crystal, symmetry, functional, compression modulus [GPa]
Mn3Ge(PO4)6, P1, ML-r2SCAN+U, 70